Ca2PtO4 [Pbam, No. 55], (110) surface plane | ML-r²SCAN | E_vac − E_VBM 2.50 eV
Zr3Nb3O3N7 [P1, No. 1], (1-10) surface plane | ML-r²SCAN | E_vac − E_VBM 5.65 eV
HgZnBiCl [Pmma, No. 51], (001) surface plane | ML-r²SCAN+rVV10 | E_vac − E_VBM 5.23 eV
K4CdP2 [R-3m, No. 166], (10-11) surface plane | ML-r²SCAN | E_vac − E_VBM 2.37 eV
CsAuTeS2 [C2/m], (110) surface | ML-r²SCAN | E_vac − E_VBM 4.32 eV
Cs3Ca2Zn3Sn3Sb3P4 [P-1, No. 2], (010) surface plane | ML-r²SCAN | E_vac − E_VBM 2.88 eV
MnV7Zn6O25 [C2/m, No. 12], (20-3) surface plane | ML-r²SCAN+U | E_vac − E_VBM 6.94 eV
MnGeF8 [P212121, No. 19], (001) surface plane | ML-r²SCAN+rVV10 | E_vac − E_VBM 10.04 eV
Sm2GeO5 [Pnma, No. 62], (210) surface plane | ML-r²SCAN (remark: 4f levels left out) | E_vac − E_VBM 6.38 eV
Dy3BiSe6 [P21/m, No. 11], (30-1) surface plane | ML-r²SCAN+rVV10 (remark: 4f levels left out) | E_vac − E_VBM 5.55 eV
MgSiO3 [R-3], (0001) surface | ML-r²SCAN+rVV10 | E_vac − E_VBM 5.38 eV
C18H14BrNO [P21], (001) surface | ML-r²SCAN+rVV10 | E_vac − E_VBM 5.33 eV
double perovskite La2MgMnO6, (10-2) surface plane | ML-r²SCAN | E_vac − E_VBM 5.21 eV
Cs2Si2Se5 [Cmcm], (110) surface | ML-r²SCAN | E_vac − E_VBM 4.79 eV
Cd2Ca3Si2N6 [P-1], (001) surface | ML-r²SCAN | E_vac − E_VBM 3.38 eV
K3BrCl2 [Immm, No. 71], (110) surface plane | ML-r²SCAN+rVV10 | E_vac − E_VBM 6.21 eV
Sr2TlO5 [Pna21, No. 33], (110) surface plane | ML-r²SCAN | E_vac − E_VBM 4.48 eV
titanium(IV) nitride [Pnma, No. 62], (301) surface plane | ML-r²SCAN+D4 | E_vac − E_VBM 5.70 eV
ZnNi9O10 [P-1], (102) surface | ML-r²SCAN+U | E_vac − E_VBM 4.96 eV
K2Mg2O3 [I213, No. 199], (100) surface plane | ML-r²SCAN+rVV10 | E_vac − E_VBM 2.95 eV
NiGe2O6 [P42/mnm, No. 136], (301) surface plane | ML-r²SCAN | E_vac − E_VBM 7.55 eV
Cs3BiF6 [P21/c], (100) surface | ML-r²SCAN | E_vac − E_VBM 5.71 eV
barium zirconium sulfide [R-3, No. 148], (01-12) surface plane | ML-r²SCAN | E_vac − E_VBM 5.35 eV
Be4SiP4 [P-42m, No. 111], (101) surface plane | ML-r²SCAN+rVV10 | E_vac − E_VBM 5.09 eV